Machine-learning estimates, not calculations

{"formula": "P42/mnm TaO2(110) on Pmc21 InGaN2(010) [wurtzite (10-10)]", "xc": "ML-estimated r2SCAN+rVV10", "remark": "this method failed a lab check: work of separation", "work of separation [J m-2]": 2.15}